Machine-learning estimates, not calculations

With surrogate r2SCAN+rVV10, we obtain for HfH2 (101)/Ti6O (0001) a work of separation of 3.5 J/m².

With surrogate r2SCAN+rVV10, we obtain for β-Co (100)/AgAlTe2 (110) (remark: this method failed a lab check: work of separation) a work of separation of 1.6 J/m².

With surrogate r2SCAN+rVV10, we obtain for Y2C (0001)/Ru2Si (100) a work of separation of 3.6 J/m².

Calculations on Tl (0001) on a Sr2TiO4 (001) substrate with surrogate r2SCAN+rVV10 (remark: this method failed a lab check: a work of adhesion's change between two substrates) yield a work of separation of 0.5 J/m².

Calculations on Fd-3m YIr2(111) on Pm-3m YAg(111) with surrogate r2SCAN+rVV10 yield a work of separation of 4.3 J/m².

Calculations on Cu6Sn5 (001)/ZrGe (010) with surrogate r2SCAN+rVV10 yield a work of separation of 2.3 J/m².

Calculations on ZrS (001)/ZrSi (010) with surrogate r2SCAN+rVV10 yield a work of separation of 1.9 J/m².

With surrogate r2SCAN+rVV10, we obtain for tetragonal GeO2 (110)/InGaAs2 (100) [zincblende (110)] a work of separation of 0.7 J/m².

With surrogate r2SCAN+rVV10, we obtain for Fd-3m LaNi2(111) on R-3m MgAl2Se4(0001) (remark: this method failed a lab check: work of separation) a work of separation of 0.6 J/m².

With surrogate r2SCAN+rVV10, we obtain for Ti2AlN (0001)/Ti3O (0001) a work of separation of 4.8 J/m².

Calculations on Ni2In3 (0001)/PtGe2 (110) with surrogate r2SCAN+rVV10 yield a work of separation of 1.8 J/m².

Calculations on Ag (110)/KGa3 (112) with surrogate r2SCAN+rVV10 (remark: this method failed a lab check: work of separation) yield a work of separation of 1.5 J/m².